The following values are all machine-learning estimates of the named functional's results, rather than calculations or measurements. Some random noise has been added.

Evaluating the interstitial trapping energy (energy before capture minus energy after, neutral charge states throughout) for Ta at an interstitial site attached to the dopant-decorated vacancy Zn3V in Si (Fd-3m) with estimated HSE06 gives 2.33 eV.
For the Zr interstitial sitting between the Ni2Ge film and the Si(110) surface (remark: an idealized interface), the bulk-to-interface segregation energy at the estimated r2SCAN level of theory is about -2.7 eV.
[estimated r2SCAN] The interface segregation energy for the W_i defect placed at the La (fcc)-on-Si(111) interface (remark: an idealized interface) is about -2.5 eV.
The estimated HSE06 result for the pair stabilization energy (energy saved by combining two neutral defects into a neutral complex) of the Mn_Si substitutional defect paired with a substitutional Bi atom at nearest-neighbour distance in silicon is 1.90 eV.
In the case of germanium containing a substitutional Hf atom and the S_i defect as nearest neighbours (remark: all defects neutral), the pair binding energy from estimated HSE06 is 1.6 eV.
Based on estimated HSE06, the pair dissociation energy (energy needed to split the neutral pair into isolated neutral defects) for an interstitial Li atom next to a single In atom replacing Hf in monoclinic HfO2 is estimated at about 5.2 eV.
